Estimates, from a fitted model

Table. ML-estimated elastic stiffness c_12 [GPa].
F21Ga5Gd2 is 36.3
Ni2O is 140